Calculated results with some random noise added

approximate HSE06 predicts that the 1NN complex of a single P vacancy with interstitial H in zinc-blende GaP (F-43m) (remark: v_P–H_i can rearrange into a lower defect) has a 0/-1 charge-state transition energy above the VBM of 1.22 eV.
approximate HSE06 predicts that scandium substituting for hafnium in monoclinic HfO2 has a 0/-1 ionization level above the VBM of 0.11 eV.